# Predictions of a model fitted to DFT for real and hypothetical materials

According to ML-DFT-HSE06, Sr-site Li in SrTeO$_4$ (strontium tellurate) (Pbcn) (remark: further charges may be stable) has an E(0/-) - E$_{VBM}$ of 1.14 eV.

According to ML-DFT-HSE06, Be-site Li in ZnBe$_2$Se$_3$ (Cc) (remark: further charges may be stable) has an E(0/-) - E$_{VBM}$ of 0.09 eV.

According to ML-r2SCAN with HSE06 band edges, Al on Ge's site in Be2Ge2As3P (C2) (remark: further charges may be stable) has an E(0/-) - E$_{VBM}$ of 0.03 eV.

At the ML-DD-RSH-CAM level, Sb on a lattice site in Te (tellurium) (P3$_1$21) (remark: further charges may be stable) shows an E(0/-) - E$_{VBM}$ of 0.00 eV.

At the ML-r2SCAN with HSE06 band edges level, Sr on Se's site in SrAg2Se2 (I4/mmm) (remark: further charges may be stable) shows an E(0/-) - E$_{VBM}$ of 1.38 eV.

According to ML-DFT-HSE06, O-site Cl in ScAlO$_3$ (scandium aluminate) (Pnma) (remark: further charges may be stable) has an E(0/-) - E$_{VBM}$ of 6.30 eV.

At the ML-r2SCAN with HSE06 band edges level, N on Te's site in SrCuTeF (P4/nmm) (remark: further charges may be stable) shows an E(0/-) - E$_{VBM}$ of 0.52 eV.

At the ML-r2SCAN with HSE06 band edges level, Se on Si's site in Ag2MgSiSe4 (I-4) (remark: further charges may be stable) shows an E(0/-) - E$_{VBM}$ of 1.54 eV.

At the ML-DFT-HSE06 level, Te-site N in ordered CdTe$_{0.25}$Se$_{0.75}$ (R3m) (remark: further charges may be stable) shows an E(0/-) - E$_{VBM}$ of 0.07 eV.

At the ML-r2SCAN+rVV10 with HSE06 band edges level, Se-site Cl in ordered MgSe$_{0.75}$S$_{0.25}$ (Pmn2$_1$) (remark: further charges may be stable) shows an E(0/-) - E$_{VBM}$ of 3.81 eV.

According to ML-DFT-HSE06, a fluorine vacancy (V_F) in NaBiF4 (P4/mmm) (remark: further charges may be stable) has an E(0/-) - E$_{VBM}$ of 4.94 eV.

According to ML-DD-RSH-CAM, O vacancy in Ca4Ta2O9 (P63/m) (remark: further charges may be stable) has an E(0/-) - E$_{VBM}$ of 6.76 eV.

According to ML-r2SCAN+rVV10 with HSE06 band edges, Se-site N in SbAs$_3$Se$_6$ (P2$_1$/m) (remark: further charges may be stable) has an E(0/-) - E$_{VBM}$ of 0.00 eV.

According to ML-r2SCAN with HSE06 band edges, interstitial Ga in GaSc3O6 (Ia-3) (remark: further charges may be stable) has an E(0/-) - E$_{VBM}$ of 4.22 eV.

At the ML-DFT-HSE06 level, a native As interstitial in Y$_2$AsN$_3$ (Cm) (remark: further charges may be stable) shows an E(0/-) - E$_{VBM}$ of 0.96 eV.

At the ML-r2SCAN with HSE06 band edges level, Ta vacancy in LaTiTaN4 (P21/c) (remark: further charges may be stable) shows an E(0/-) - E$_{VBM}$ of 1.17 eV.

At the ML-r2SCAN with HSE06 band edges level, O-site C in Ba$_2$Co$_2$O$_5$ (Ima2) (remark: further charges may be stable) shows an E(0/-) - E$_{VBM}$ of 1.81 eV.

At the ML-r2SCAN with HSE06 band edges level, As-site Au in BAs (boron arsenide) (P6$_3$mc) (remark: further charges may be stable) shows an E(0/-) - E$_{VBM}$ of 0.59 eV.

At the ML-r2SCAN with HSE06 band edges level, Mg-site Li in wurtzite-derived Mg$_2$PN$_3$ (remark: further charges may be stable) shows an E(0/-) - E$_{VBM}$ of 0.73 eV.

According to ML-DFT-HSE06, Ir on Zn's site in BaZnSe2 (Pna21) (remark: further charges may be stable) has an E(0/-) - E$_{VBM}$ of 1.67 eV.

At the ML-DFT-HSE06 level, Zn-site Ta in ordered ZnGeAs$_{1.5}$P$_{0.5}$ (C2) (remark: further charges may be stable) shows an E(0/-) - E$_{VBM}$ of 1.38 eV.

According to ML-DFT-HSE06, Se-site N in PbTmCuSe$_3$ (Pnma) (remark: further charges may be stable; 4f levels left out) has an E(0/-) - E$_{VBM}$ of 0.00 eV.

According to ML-r2SCAN+rVV10 with HSE06 band edges, Al on Ti's site in Ba3TiS5 (I4/mcm) (remark: further charges may be stable) has an E(0/-) - E$_{VBM}$ of 0.21 eV.

At the ML-DD-RSH-CAM level, O-site N in pyrochlore thulium pyrogermanate (remark: further charges may be stable; 4f levels left out) shows an E(0/-) - E$_{VBM}$ of 3.37 eV.

According to ML-DFT-HSE06, Se on As's site in K2AgInAs2 (Cmce) (remark: further charges may be stable) has an E(0/-) - E$_{VBM}$ of 1.05 eV.

At the ML-DFT-HSE06 level, antisite Li on the N sublattice in LiGe$_3$N$_4$ (Imm2) (remark: further charges may be stable) shows an E(0/-) - E$_{VBM}$ of 2.87 eV.

According to ML-r2SCAN with HSE06 band edges, S-site F in La$_2$Cu$_2$O$_2$TeS (P4mm) (remark: further charges may be stable) has an E(0/-) - E$_{VBM}$ of 0.90 eV.

At the ML-DFT-HSE06 level, Li on Ca's site in CaH2 (Pnma) (remark: further charges may be stable) shows an E(0/-) - E$_{VBM}$ of 1.01 eV.

At the ML-r2SCAN+rVV10 with HSE06 band edges level, Ge on Bi's site in Nd3Cu3Bi4 (I-43d) (remark: further charges may be stable; 4f levels left out) shows an E(0/-) - E$_{VBM}$ of 0.00 eV.

According to ML-r2SCAN with HSE06 band edges, Ge-site Co in Sr$_3$GeS$_2$O$_{10}$ (R$\bar{3}$) (remark: further charges may be stable) has an E(0/-) - E$_{VBM}$ of 3.42 eV.

At the ML-r2SCAN with HSE06 band edges level, N on S's site in AgInS2 (R3m) (remark: further charges may be stable) shows an E(0/-) - E$_{VBM}$ of 0.21 eV.

According to ML-DD-RSH-CAM, a native O interstitial in Na$_{19}$HoP$_5$H$_3$O$_{25}$ (P$\bar{3}$m1) (remark: further charges may be stable; 4f levels left out) has an E(0/-) - E$_{VBM}$ of 4.87 eV.